A fitted model's guesses for possibly hypothetical materials (not calculations).

* AcInSe2 (space group I41/amd): ML-r2SCAN and HSE06 high-frequency relative permittivity 8.4
* V14Ga2TeS18 (space group I41md): ML-r2SCANh high-frequency relative permittivity 12.6
* Cs2PuI5Cl (space group I4mm): ML-HSE06 hybrid DFT high-frequency relative permittivity 3.92
* fresnoite-type Rb2V3O8: ML-HSE06 hybrid DFT high-frequency relative permittivity 3.10